At the ML-r²SCAN+rVV10 level, amorphous Hf76O24 oxide (remark: a learned potential made the glass) shows a gravimetric density of 8.97 g/cm^3.

According to ML-r²SCAN+rVV10, amorphous Al-P-O-N (cation ratio Al:P = 66:34, N/(N+O) = 0.51) (remark: a learned potential made the glass) has a gravimetric density of 3.07 g/cm^3.

According to ML-r²SCAN+rVV10, amorphous Zr-Hf-Ta-O-N (cation ratio Zr:Hf:Ta = 37:36:27, N/(N+O) = 0.62) (remark: a learned potential made the glass) has a gravimetric density of 8.34 g/cm^3.

According to ML-r²SCAN+rVV10, amorphous Al<sub>0.53</sub>Ge<sub>0.23</sub>Ti<sub>0.17</sub>Nb<sub>0.07</sub>O<sub>x</sub> (remark: a learned potential made the glass) has a gravimetric density of 3.77 g/cm^3.

According to ML-r²SCAN+rVV10, amorphous Sb22In5Te73 (remark: a learned potential made the glass) has a gravimetric density of 5.87 g/cm^3.

At the ML-r²SCAN+rVV10 level, amorphous Hf64Mo19Ti17 oxide (remark: a learned potential made the glass) shows a gravimetric density of 7.64 g/cm^3.

According to ML-r²SCAN+rVV10, amorphous Ge–Te–Se (56 at.% Ge, 15 at.% Te and 29 at.% Se) (remark: a learned potential made the glass) has a gravimetric density of 5.08 g/cm^3.

At the ML-r²SCAN+rVV10 level, amorphous SnNbZrO<sub>x</sub> (Sn:Nb:Zr = 84:10:6) (remark: a learned potential made the glass) shows a gravimetric density of 6.29 g/cm^3.

At the ML-r²SCAN+rVV10 level, amorphous WLuO<sub>x</sub> (W:Lu = 83:17) (remark: a learned potential made the glass) shows a gravimetric density of 5.79 g/cm^3.

According to ML-r²SCAN+rVV10, amorphous Si20Ge23Se57 (remark: a learned potential made the glass) has a gravimetric density of 3.93 g/cm^3.

At the ML-r²SCAN+rVV10 level, amorphous Ti<sub>0.4</sub>Nb<sub>0.36</sub>Bi<sub>0.24</sub>O<sub>x</sub> (remark: a learned potential made the glass) shows a gravimetric density of 5.47 g/cm^3.

According to ML-r²SCAN+rVV10, amorphous Si-Zr-O-N (cation ratio Si:Zr = 87:13, N/(N+O) = 0.14) (remark: a learned potential made the glass) has a gravimetric density of 2.71 g/cm^3.

According to ML-r²SCAN+rVV10, amorphous Bi<sub>0.57</sub>Si<sub>0.43</sub>O<sub>x</sub> (remark: a learned potential made the glass) has a gravimetric density of 6.37 g/cm^3.

According to ML-r²SCAN+rVV10, amorphous Hf<sub>0.55</sub>La<sub>0.35</sub>Zr<sub>0.1</sub>O<sub>x</sub> (remark: a learned potential made the glass) has a gravimetric density of 7.82 g/cm^3.

At the ML-r²SCAN+rVV10 level, amorphous Ga<sub>0.46</sub>Sn<sub>0.28</sub>Zn<sub>0.26</sub>O<sub>x</sub> (remark: a learned potential made the glass) shows a gravimetric density of 5.81 g/cm^3.

At the ML-r²SCAN+rVV10 level, amorphous Al<sub>0.44</sub>Mg<sub>0.37</sub>Sr<sub>0.19</sub>O<sub>x</sub> (remark: a learned potential made the glass) shows a gravimetric density of 3.34 g/cm^3.